Q: What does ML-r²SCAN+rVV10 give for 2L-CoSe2 (remark: this method failed a lab check)?
A: The W_sep is 0.69 J/m2.

Task: estimate the ML-r²SCAN+rVV10 result for 2L-BiPO3 (remark: this method failed a lab check).
Answer: W_sep 0.35 J/m2

Task: estimate the ML-r²SCAN+rVV10 result for 2L-CuI (remark: this method failed a lab check).
Answer: W_sep 0.26 J/m2

Task: estimate the ML-r²SCAN+rVV10 result for 2L-Ti5As2Te4 (remark: this method failed a lab check).
Answer: W_sep 0.38 J/m2

Q: What does ML-r²SCAN+rVV10 give for 2L-AgTe (remark: this method failed a lab check)?
A: The W_sep is 0.37 J/m2.

Q: What does ML-r²SCAN+rVV10 give for 2L-FeS (remark: this method failed a lab check)?
A: The W_sep is 0.33 J/m2.

Q: What does ML-r²SCAN+rVV10 give for 2L-Bi2O3 (remark: this method failed a lab check)?
A: The W_sep is 0.41 J/m2.

Task: estimate the ML-r²SCAN+rVV10 result for 2L-V2PdSe6 (remark: this method failed a lab check).
Answer: W_sep 0.38 J/m2

Q: What does ML-r²SCAN+rVV10 give for 2L-VSeS3 (remark: this method failed a lab check)?
A: The W_sep is 0.30 J/m2.

Q: What does ML-r²SCAN+rVV10 give for 2L-CuTeBr (remark: this method failed a lab check)?
A: The W_sep is 0.32 J/m2.

Task: estimate the ML-r²SCAN+rVV10 result for 2L-CrSeBr (remark: this method failed a lab check).
Answer: W_sep 0.24 J/m2

Task: estimate the ML-r²SCAN+rVV10 result for 2L-MoO2Cl2 (remark: this method failed a lab check).
Answer: W_sep 0.20 J/m2